Q: What does ML-r²SCAN+rVV10 give for a neutral sodium vacancy (V<sub>Na</sub>) in Ba1 Na2 Te2 in Pnma, orthorhombic (at the Na-rich extreme)?
A: The defect formation enthalpy ΔH<sub>f</sub> is 2.46 eV.

Task: estimate the ML-DFT-r2SCAN result for a neutral iridium vacancy (V<sub>Ir</sub>) in Ba1 Ir1 Mg1 in P4/nmm, tetragonal (at the Ir-rich extreme).
Answer: defect formation enthalpy ΔH<sub>f</sub> 0.39 eV

Q: What does ML-r²SCAN+rVV10 give for a neutral nitrogen vacancy (V<sub>N</sub>) in ordered In<sub>0.75</sub>Ga<sub>0.25</sub>N in P-43m, cubic (at the N-rich extreme)?
A: The defect formation enthalpy ΔH<sub>f</sub> is 0.74 eV.

Task: estimate the ML-DFT-r2SCAN result for a neutral oxygen vacancy (V<sub>O</sub>) in La1 O4 W1 in P-1, triclinic (at the O-rich extreme).
Answer: defect formation enthalpy ΔH<sub>f</sub> 5.14 eV